README: all listed values are machine-learned estimates of what the stated method would give and should not be cited as calculations or measurements. Some random noise has been added.

[surrogate HSE06] The complex binding energy (neutral defects, positive means attraction) for Zn on Ge's site next to Zn on Ge's site in zinc-blende SiGe (F-43m, an ordered alloy) is 1.0 eV.
For a vacancy decorated with three Al and one N on adjacent substitutional sites in Si-I, surrogate HSE06 gives the total neutral-cluster binding energy as 5.5 eV.
Modelling palladium at an interstitial site neighboring calcium at a substitutional site in Ge with surrogate HSE06, one finds that the binding energy (positive if they attract) (between neutral defects) is 1.7 eV.
Note that the surrogate HSE06 binding energy (positive if they attract) (between neutral defects) for Na_{i}–Ru_{Si} in diamond cubic elemental silicon (Fd-3m) is 1.3 eV.
Here the association energy (positive if bound) for neutral defects for the (Cr_{Ge}–Ni_{Ge}) defect complex in zinc-blende SiGe (ordered alloy structure) is given by surrogate HSE06 as 0.5 eV.
The entry for a defect pair of a Re atom occupying a Ge lattice site and Cr in an interstitial position (Re_Ge–Cr_i) in zinc-blende Si0.5Ge0.5 (alloy in an ordered configuration) records the surrogate HSE06 pairing energy (positive means attraction) for neutral defects as 2.2 eV.
If you need the binding energy of the added interstitial for an interstitial H atom trapped by a dopant-vacancy complex of composition TeV in diamond-cubic Ge (Fd-3m) (remark: all defects neutral), surrogate HSE06 gives about 1.8 eV.
[surrogate HSE06] The pairing energy for neutral defects (positive if bound) for Nb in an interstitial position paired with Ag on the Ge site (Nb$_{\mathrm{i}}$–Ag$_{\mathrm{Ge}}$) in zinc blende Si$_{0.5}$Ge$_{0.5}$ (chemically ordered alloy) is 2.0 eV.
With surrogate HSE06, the binding energy (positive = bound) for neutral pair from neutral constituents for a complex of Re at a substitutional site and W in an interstitial position in germanium (Ge) is about 2.35 eV.
For tungsten at an interstitial site neighboring a cadmium substitutional on germanium in zinc-blende SiGe (ordered mixed crystal), the pair binding energy (neutral defects, energy cost of separating the pair) at the surrogate HSE06 level of theory is 1.6 eV.
Within the surrogate HSE06 approximation, the E_bind for neutral defects (> 0 is attractive) for a nearest-neighbor W_i–W_Ge pair in zinc blende SiGe (compositionally ordered alloy) takes the value 1.7 eV.
System: the vacancy-centred GaSV cluster in diamond cubic Si (Fd-3m) (remark: all defects neutral); functional: surrogate HSE06; total binding energy: 4.8 eV.
Estimated E_bind (neutral defects, positive means attraction) for the V_Si–Cu_i pair in diamond cubic Si (Fd-3m, No. 227) (surrogate HSE06): 3.7 eV.
According to surrogate HSE06, the binding energy of the complex for neutral pair from neutral constituents (> 0 is attractive) for a pair made of a vacancy on the Ge sublattice and a S atom occupying a Si lattice site in zinc-blende SiGe (an ordered alloy) equals 2.39 eV.
In the surrogate HSE06 description of the complex formed by Nb incorporated on the Ge sublattice and Ru at an interstitial site in zinc-blende Si0.5Ge0.5 (chemically ordered alloy), the binding energy (positive if they attract) (between neutral defects) is 1.8 eV.
